At the ML-r²SCAN+rVV10 level, a-Si₀.₃₆₁C₀.₂₉₅N₀.₃₄₄:H (39 at.% H, 2.213 g/cm3) (remark: a learned potential made the glass) shows a Young's modulus of 128 GPa.
At the ML-HSE06 + SOC level, the interface of AlAs₀.₁₈₇₅Sb₀.₈₁₂₅ with AlSb, coherently strained to (001)-oriented InAs (remark: this method failed a lab check) shows a hole barrier from the first layer into the second of -0.12 eV.